ML estimates (not first-principles results)

compound  space group  method  wavenumber ν̃ of the most intense IR line [cm⁻¹]
Bi$_{2}$F$_{4}$H$_{4}$O$_{4}$Sn  P2$_{1}$/m  ML-r2SCAN and HSE06  2047
As$_{4}$BeGe$_{2}$Zn  I$\bar{4}$  ML-r2SCAN meta-GGA  490
Ba$_{3}$BeIrO$_{6}$  C2/c  ML-PBEsol+U  689
MgPt$_{2}$S$_{3}$  P4$_{1}$2$_{1}$2  ML-r2SCAN meta-GGA  337
CdFr$_{2}$Sn  Cmcm  ML-r2SCAN meta-GGA  98
InLa$_{3}$S$_{7}$Zn  P6$_{3}$  ML-r2SCAN meta-GGA  159
S$_{53}$W$_{26}$  Cm  ML-r2SCAN+rVV10 and r2SCAN  334
CdMg$_{2}$S$_{5}$Zn$_{2}$  I$\bar{4}$m2  ML-r2SCAN meta-GGA  310
BaLu$_{2}$O$_{4}$  P$\bar{4}$m2  ML-r2SCAN meta-GGA  236
InWO4Cl  C2/m  ML-r2SCAN and HSE06  888
Hf$_{2}$NbO$_{18}$Pu$_{3}$Rb$_{6}$V  P$\bar{1}$  ML-r2SCAN+U and HSE06  413
SeSiTe  Ima2  ML-r2SCAN+rVV10 and r2SCAN  359
C$_{2}$NaO$_{6}$Pr  C2/c  ML-r2SCAN and HSE06  1442
La$_{2}$MgO$_{6}$Pt  P2$_{1}$/c  ML-r2SCAN meta-GGA  498
Mn$_{2}$S$_{11}$Sc$_{6}$  I$\bar{4}$m2  ML-r2SCAN meta-GGA  233
Cu$_{3}$O$_{18}$Sn$_{2}$Ti$_{3}$Zn$_{5}$  P$\bar{1}$  ML-r2SCAN and HSE06  378
Cd$_{4}$SeTe$_{3}$  P$\bar{4}$3m  ML-r2SCAN+rVV10 and r2SCAN  148
Br$_{6}$Cs$_{2}$Te  Fm$\bar{3}$m  ML-r2SCAN+rVV10 and r2SCAN  189
K3Y3In7SbO19  Pm  ML-r2SCAN meta-GGA  351
Cu$_{3}$MgO$_{14}$P$_{4}$  Amm2  ML-r2SCAN+U and HSE06  1031
F$_{3}$OV  Cm  ML-r2SCAN+U+rVV10 and HSE06  681
Ge$_{3}$MnO$_{6}$  Cmmm  ML-r2SCAN+U and PBEsol+U  440
MgO$_{6}$PdYb$_{2}$  P2$_{1}$/c  ML-r2SCAN meta-GGA  493
MgO$_{6}$PdSc$_{2}$  P2$_{1}$/c  ML-r2SCAN meta-GGA  519
Ca4LaGaAgBiS9  P-1  ML-r2SCAN meta-GGA  197
In$_{2}$O$_{5}$Sr$_{2}$  Ima2  ML-PBEsol+U  330
cubic perovskite F$_{3}$MgTl  -  ML-r2SCAN+U and HSE06  297
F$_{6}$Rb$_{2}$Sn  P$\bar{3}$m1  ML-r2SCAN meta-GGA  532
Sr$_{3}$BCNH$_{2}$  Pm  ML-r2SCAN meta-GGA  1231
Be2In6Ge6B4O29  Cmce  ML-r2SCAN meta-GGA  971
BeCa$_{7}$Ge$_{16}$O$_{40}$  C2  ML-r2SCAN meta-GGA  624
As$_{6}$Ir$_{2}$OsSi$_{8}$  P2$_{1}$  ML-r2SCAN meta-GGA  367